Estimates for ideal, clean interfaces

Crystal, Functional, Remark, Ideal work of separation (W_sep) [J m-2]
Pd3Sn (100) on Cu2CdGeTe4 (001), ML-r2SCAN+rVV10, this method failed a lab check: work of separation, 2.03